compound, method, remark, result
SiO2 covered by Ru3Zr, ML-r²SCAN, a learned potential made the glass, unrelaxed work of separation 1.7 J/m²
c-BN (001) with a TiNi3 overlayer, ML-r²SCAN, -, interface energy 3.6 J/m²